These calculated values have been blurred a little, so none is exact.

If you need the n-SBH change for a-Zr$_{0.50}$Si$_{0.50}$/Si interface model 2 with Sb_Si in plane 4 (site 1, 4 Si in the first shell), approximate r2SCAN (VASP, unrelaxed) gives -0.72 eV.
The conduction band offset ΔE$_c$ (positive if lower in MoSi$_2$N$_4$) obtained with approximate r2SCAN+rVV10 with HSE06 band edges for the 2D heterostructure arsenene/MoSi$_2$N$_4$ is about -0.07 eV.
Here the change in band lineup (In$_{0.25}$Ga$_{0.75}$N minus GaN) for B in place of Ga or In at the interface of In0.25Ga0.75N on GaN(0001) (2.85×10¹⁴ per cm²) is given by approximate r²SCAN as about -0.16 eV.
With approximate r2SCAN+rVV10 with HSE06 band edges, the valence band offset ΔE$_v$ (positive if lower in MoSTe) for the 2D heterostructure MoSTe/WTeSe (remark: this method failed a lab check: barrier for holes) is about -0.99 eV.
Q: What is the approximate r²SCAN E$_{seg}$ (relative to bulk GaAs) for bismuth substituted for arsenic at the interface of AlAs grown on GaAs(001) (0.78×10¹⁴ per cm²)? A: about 0.00 eV.
Here the n-SBH change for wide sample 4 of the Si/amorphous Ti$_{0.50}$Si$_{0.50}$ junction with Si replaced by B at site 1 of the film (coordination shell of 2 Ti and 4 Si) is given by approximate r2SCAN (VASP, relaxed, cells: 2) as about -0.08 eV.
Turning to Al-site Hf next to Al-site Hf in theta-Al$_2$O$_3$ (remark: the host may rearrange around Hf_Al–Hf_Al(-1); the host may rearrange around Hf_Al–Hf_Al(-2)), the approximate PBE0 transition level ε(-/2-) measured from the VBM amounts to about 6.05 eV.
When Co migration by the interstitial mechanism in ZrSiO4 (I41/amd, zircon-type, charge +1, unpaired electrons: 2) (remark: By the program's test, r2SCAN's top is a crossing of two electronic states, and not a smooth saddle) is treated with approximate r²SCAN, the activation barrier for 3D migration (upper bound) is about 2.21 eV.
In the case of In substituting for Ge in plane 3 (site 3, 2 Ge and 2 Si neighbors) at the a-Ti$_{0.50}$(Si,Ge)0.50/Si$_{0.5}$Ge$_{0.5}$ interface, sample 10, the segregation energy E$_{seg}$ from the bulk from approximate HSE06 (VASP, unrelaxed, spin orbit: False) is -0.87 eV.
[approximate r²SCAN] The segregation energy from bulk Ge for In in place of Ge or Si at the interface of Si0.5Ge0.5 on Ge(001) (0.78×10¹⁴ per cm²) (remark: the alloy is an ordered stand-in) is about 0.0 eV.
Result for O as an interstitial at the interface of Ge on Si0.25Ge0.75(001) (1.59×10¹⁴ per cm²) (remark: the alloy is an ordered stand-in), approximate r²SCAN level, segregation energy from bulk Ge: -1.7 eV.
Approximate HSE06 predicts the segregation energy from bulk Si for Te in place of Ge or Si at the interface of Si0.5Ge0.5 on Si(110) (1.19×10¹⁴ per cm²) (remark: the alloy is an ordered stand-in) to be about -0.02 eV.
The approximate r²SCAN number for the energy at the Ge site in the second atomic layer of Si$_{0.75}$Ge$_{0.25}$ relative to the main interface site of bismuth occupying Ge or Si lattice sites at the interface of Si$_{0.75}$Ge$_{0.25}$ on (001)-oriented silicon (1.69×10¹⁴ per cm²) (remark: the alloy is an ordered stand-in) is about 0.04 eV.
In this work, the peak energy of the highest guest-atom jump for diffusion of In-site Y via In vacancies in bixbyite In$_2$O$_3$ (Ia-3, charge state -3) at the approximate r²SCAN level is 2.67 eV.
Using approximate HSE06, we find that the E$_b$ (Fermi energy at the conduction band edge, positive if bound) for an O vacancy next to O-site F in alpha-Al$_2$O$_3$ (remark: F_O–v_O(-2) has rearranged away from the named sites) is about 1.1 eV.
